Machine-learning estimates, not calculations

Crystal  Method  Work of separation [J/m²]
Pm3̄m ScPt₃ (111)/P6̄m2 MoP (0001) junction  surrogate r²SCAN+rVV10  4.58